Estimates from a network trained on simulations (not first-principles results)

With ML-r²SCAN+rVV10, we obtain for an orthorhombic Be4In2As3Cl5(100) slab (Amm2) a surface formation energy of 0.36 J m-2.
Calculations on the (111) surface of Zr4Sb (Cmce) with an ML model of the study of adsorption in HSE06 (starting from r²SCAN's structures) yield an energy of hydrogen adsorption with the Heyd–Scuseria–Ernzerhof (HSE06) functional of -1.37 eV.
With ML-r2SCAN, we obtain for SrSc6Te8 (P2/m) a B0 of 50.0 GPa.
Calculations on Fe (110) in contact with Pd-terminated PdCoO2 (0001) (delafossite type) with ML-r²SCAN+rVV10 (remark: this method failed a lab check) yield a work of separation of 5.40 J m-2.
Calculations on triclinic Mn5W(PO4)6 (P1) with ML-r²SCAN+U yield a shear modulus G of 40.0 GPa.
Calculations on In in the Pd matrix (T = 700 K) with ML-r2SCAN yield an intergranular segregation free energy of -0.10 eV.
With ML-r²SCAN+rVV10, we obtain for a monoclinic AgGaTeS(010) slab (Cc) an ionization potential of 5.71 eV.
Calculations on hexagonal Hf6CrIn2 (P-62m) with ML-r2SCAN yield a plasma frequency ωp of 2.54 eV.
Calculations on the Fm-3m GeTe (100)/I4_1/amd ZrSiO4 (110) interface with ML-r²SCAN+rVV10 with HSE06 band edges yield a valence band offset ΔEv (positive if lower in ZrSiO4) of 5.07 eV.
With ML-r2SCAN, we obtain for triclinic YMgF5 (P-1) a formation energy per atom of -3.92 eV/atom.
With ML-r2SCAN, we obtain for an orthorhombic NaScSiO4(101) slab (Pnma) a surface formation energy of 1.19 J m-2.
With ML-r²SCAN+rVV10, we obtain for a-(La2O3)0.358(TiO2)0.507(Nb2O5)0.134 (remark: a learned potential made the glass) a Young's modulus of elasticity of 89 GPa.
Calculations on a hexagonal Ti7VSi4N12(20-21) slab (P6/mmm) with ML-r2SCAN yield a surface formation energy of 2.00 J m-2.
With ML-HSE06, we obtain for monoclinic Ca2ScPaO6 (P2_1/c) a high-frequency relative permittivity of 3.83.
With ML-r2SCAN, we obtain for amorphous SiO2/HfO2 with a mixed-oxide dipole layer (75% Ce, 25% Y) (remark: a learned potential made the glass; this method failed a lab check; the HfO2 is largely crystalline) a threshold voltage shift ΔVth of -0.459 V.
With ML-HSE06 + SOC, we obtain for Si0.125Ge0.875/In0.25Al0.125Ga0.625As on GaAs(001) (remark: this method failed a lab check) a conduction band offset ΔEc (positive if lower in Si0.125Ge0.875) of -0.12 eV.
With ML-r2SCAN, we obtain for monoclinic CaTeSe3 (P2_1/c) a predicted E_gap of 1.07 eV.
With ML-r²SCAN+rVV10 with HSE06 band edges, we obtain for the Os (0001)/1L BiOCl junction (remark: this method failed a lab check) an n-type SBH of -0.11 eV.
With ML-r²SCAN with HSE06 band edges, we obtain for RhPb on InGaP2(110) (remark: this method failed a lab check) an n-type SBH of 0.94 eV.
With ML-r2SCAN, we obtain for Ti6TaRh9 (Fmmm) a shear modulus G of 61 GPa.
Calculations on a monoclinic ordered W0.5Mo0.5O3(001) slab (P2_1/c) with ML-r²SCAN+U yield an ionization potential of 8.15 eV.
Calculations on a S vacancy defect in orthorhombic Sr3W2S9 (Pbcn) (Δμ at the growth limit of lowest defect ΔHf) with ML-r²SCAN with HSE06 band edges (remark: further charges may be stable) yield a ΔHf (EF = E_VBM + Eg/2) of 1.44 eV.
With ML-r²SCAN+rVV10, we obtain for orthorhombic ordered Zn0.45Cd0.15Hg0.4Te (Imm2) a predicted E_gap of 0.58 eV.
Calculations on amorphous Ge29Y46Se25 with ML-r2SCAN (remark: a learned potential made the glass) yield a static dielectric constant of 18.7.